{"formula": "ScSn2Bi3", "sg": "Pm", "xc": "ML-r²SCAN+rVV10", "bulk modulus B0 [GPa]": 50.2}
{"formula": "Sr3CdCu2O6", "sg": "Cm", "case": "at 300 K", "xc": "ML-DFT (r2SCAN)", "κL (isotopically pure) [W/(m K)]": 4.8}
{"formula": "AgO12Si3Tl2Y3", "sg": "P3", "xc": "ML-DFT (r2SCAN)", "high-frequency dielectric constant ε∞ (r2SCAN)": 3.72}
{"formula": "Mo3S", "sg": "Pm-3n", "case": "(110) surface", "xc": "ML-DFT (r2SCAN)", "adsorption energy E_ads of H at the r2SCAN level [eV]": -0.79}
{"formula": "zinc gallium selenide (ZnGa2Se4)", "sg": "I-4", "case": "(100) surface", "xc": "ML-DFT (r2SCAN)", "ionization energy [eV]": 5.99}
{"formula": "Al3Ge4Zn9", "sg": "P-62m", "xc": "ML-DFT (r2SCAN)", "predicted energy band gap [eV]": 0.00}
{"formula": "Cs2RbH3", "sg": "I4/mmm", "case": "(112) surface, from the bulk band edges", "xc": "ML-r²SCAN+rVV10", "ionization energy [eV]": 3.07}
{"formula": "amorphous Y-Si-La-O-N (cation ratio Y:Si:La = 68:17:15, N/(N+O) = 0.5)", "xc": "ML-r²SCAN with HSE06's shift", "remark": "a learned potential made the glass; this method failed a lab check", "predicted Tauc-plot optical bandgap [eV]": 3.23}
{"formula": "PrV2Si2C", "sg": "P4/mmm", "xc": "ML-DFT (PBEsol)", "ρ(300 K) [μΩ cm]": 44.3}
{"formula": "a-NbScO4 on 1L-WSe2", "xc": "ML-r²SCAN with hybrid band edges", "remark": "a learned potential made the glass; this method failed a lab check", "conduction band discontinuity (insulator minus the semiconductor) [eV]": 0.30}
{"formula": "amorphous Fe59P17Si18Ta6", "xc": "ML-DFT (r2SCAN)", "remark": "a learned potential made the glass", "gravimetric density [g/cm3]": 7.40}
{"formula": "monoclinic BaBiO3(10-1)/B1 NaI(110) interface, lattice match 2", "xc": "ML-r²SCAN+rVV10", "remark": "this method failed a lab check", "W_sep [J/m2]": 0.63}